Estimated by a model fitted to DFT

{"formula": "Pmmn Cu3Al(100) on I-42m Cu2ZnGeSe4(101)", "xc": "surrogate r²SCAN+rVV10", "remark": "this method failed a lab check: work of separation", "interfacial work of separation [J/m²]": 1.5}
{"formula": "SnSe (010) (Cmcm) covered by orthorhombic YGe (001)", "xc": "surrogate r²SCAN+rVV10", "remark": "this method failed a lab check: work of separation", "interfacial work of separation [J/m²]": 0.9}
{"formula": "Fdd2 Ag2O3(010) on Fm-3m PbS(110)", "xc": "surrogate r²SCAN+rVV10", "interfacial work of separation [J/m²]": 1.5}
{"formula": "Pm-3m NiAl(110) on Fm-3m NaBr(100)", "xc": "surrogate r²SCAN+rVV10", "remark": "this method failed a lab check: work of separation", "interfacial work of separation [J/m²]": 0.3}
{"formula": "monoclinic ZrS3 (001) covered by cubic GaSb (110)", "xc": "surrogate r²SCAN+rVV10", "interfacial work of separation [J/m²]": 0.3}
{"formula": "hcp Tl (10-11) covered by hexagonal YGa2 (11-20)", "xc": "surrogate r²SCAN+rVV10", "interfacial work of separation [J/m²]": 1.3}
{"formula": "orthorhombic ZrPtGe (101) covered by hexagonal Zr (10-10)", "xc": "surrogate r²SCAN+rVV10", "interfacial work of separation [J/m²]": 3.9}
{"formula": "Pm-3m VTc(100) on P4/mcc TaTe4(100)", "xc": "surrogate r²SCAN+rVV10", "interfacial work of separation [J/m²]": 2.9}
{"formula": "Mo-terminated Mo3Si (110) covered by Al (001)", "xc": "surrogate r²SCAN+rVV10", "remark": "this method has passed no lab check, and failed one on pairs that react", "interfacial work of separation [J/m²]": 4.4}
{"formula": "α-MoGe2 (001) covered by orthorhombic Pd3B (110)", "xc": "surrogate r²SCAN+rVV10", "interfacial work of separation [J/m²]": 3.2}
{"formula": "tetragonal BiOBr (001) covered by bcc W (110)", "xc": "surrogate r²SCAN+rVV10", "remark": "this method failed a lab check: work of separation", "interfacial work of separation [J/m²]": 0.5}
{"formula": "C15 HfMo2 (100) covered by tetragonal WSi2 (110)", "xc": "surrogate r²SCAN+rVV10", "interfacial work of separation [J/m²]": 4.5}
{"formula": "X1-La2SiO5 (100) covered by chalcopyrite CaGeN2 (110)", "xc": "surrogate r²SCAN+rVV10", "interfacial work of separation [J/m²]": 1.4}
{"formula": "rhombohedral BiFeO3 (11-20) covered by trigonal BaMg2Sb2 (10-11)", "xc": "surrogate r²SCAN+rVV10", "interfacial work of separation [J/m²]": 1.3}
{"formula": "rock-salt HoS (100) covered by fcc Ni (100)", "xc": "surrogate r²SCAN+rVV10", "interfacial work of separation [J/m²]": 2.3}
{"formula": "tetragonal Pd4S (001) covered by hexagonal Be (10-10)", "xc": "surrogate r²SCAN+rVV10", "interfacial work of separation [J/m²]": 4.4}